Approximate values: calculated results with some random noise added.

Modelling the complex formed by a Li-for-Be substitution and a B-for-Be substitution in wurtzite BeO (#186) with approximate hybrid DFT (HSE06), one finds that the E$_b$ (energy cost of separating the pair) for neutral pair from neutral constituents is about 8.1 eV.
According to approximate hybrid DFT (HSE06), the E$_b$ (energy cost of separating the pair) for neutral pair from neutral constituents for the complex formed by an O monovacancy and an Al-for-Si substitution in α-quartz SiO$_2$ (#154) equals 2.5 eV.
When Si on In's site next to interstitial H in zinc-blende InP (F-43m) is treated with approximate hybrid DFT (HSE06), the E$_b$ (energy cost of separating the pair) for neutral pair from neutral constituents is 0.93 eV.
Our approximate hybrid DFT (HSE06) estimate of the E$_b$ (energy cost of separating the pair) for neutral pair from neutral constituents for the complex formed by H in an interstitial position and an Al-for-Mg substitution in rock-salt MgO is 3.3 eV.
For the complex formed by a Nb-for-Hf substitution and a C-for-O substitution in baddeleyite-type HfO$_2$, we find the approximate hybrid DFT (HSE06) E$_b$ (energy cost of separating the pair) for neutral pair from neutral constituents to be 2.07 eV.
Next is the complex formed by a C monovacancy and a Cl-for-C substitution in 4H-SiC (remark: Cl_C–v_C(0) has rearranged away from the named sites), where approximate hybrid DFT (HSE06) puts the E$_b$ (energy cost of separating the pair) for neutral pair from neutral constituents at 3.24 eV.
Approximate hybrid DFT (HSE06) E$_b$ (energy cost of separating the pair) for neutral pair from neutral constituents for the complex formed by H in an interstitial position and a Si-for-In substitution in zinc-blende InP: about 0.86 eV.
According to approximate hybrid DFT (HSE06), the E$_b$ (energy cost of separating the pair) for neutral pair from neutral constituents for the complex formed by an Y-for-Sn substitution and a Na-for-Sn substitution in α-SnO equals about 0.7 eV.
For P on N's site next to a vacancy of N in wurtzite GaN (P63mc), the E$_b$ (energy cost of separating the pair) for neutral pair from neutral constituents at the approximate hybrid DFT (HSE06) level of theory is about 0.44 eV.
Approximate hybrid DFT (HSE06) | the complex formed by H in an interstitial position and H in an interstitial position in cubic BAs (#216) | E$_b$ (energy cost of separating the pair) for neutral pair from neutral constituents | 1.7 eV
